Surrogate-model predictions

According to ML-estimated r²SCAN+rVV10, tetragonal Ba$_2$ZrO$_4$(001) with a bcc Na(110) overlayer (remark: this method failed a lab check: work of separation) has an interfacial work of separation of 0.39 J m-2.
At the ML-estimated r²SCAN+rVV10 level, rhombohedral LaCuO$_2$(01$\bar{1}$2) with an orthorhombic SrH$_2$(001) overlayer shows an interfacial work of separation of 1.14 J m-2.
According to ML-estimated r²SCAN+rVV10, P63/mmc Hf3Al3C5(0001) on P4/mmm CoPt(001) has an interfacial work of separation of 3.65 J m-2.
According to ML-estimated r²SCAN+rVV10, rhombohedral Bi$_2$Te$_2$S(0001) with a cubic TmAu(111) overlayer (remark: this method failed a lab check: work of separation) has an interfacial work of separation of 1.7 J m-2.
According to ML-estimated r²SCAN+rVV10, Fm-3m Ir2P(100) on I41/amd SrCu2O2(100) (remark: this method failed a lab check: work of separation) has an interfacial work of separation of 2.12 J m-2.
At the ML-estimated r²SCAN+rVV10 level, tetragonal SrGa$_4$(112) with a tetragonal Y$_2$BiO$_2$(001) overlayer shows an interfacial work of separation of 1.73 J m-2.
At the ML-estimated r²SCAN+rVV10 level, orthorhombic V$_6$Si$_5$(010) with an orthorhombic Ni$_2$Ge(100) overlayer shows an interfacial work of separation of 3.83 J m-2.
According to ML-estimated r²SCAN+rVV10, cubic LuPd(100) with a hexagonal FeSn(10$\bar{1}$0) overlayer has an interfacial work of separation of 2.96 J m-2.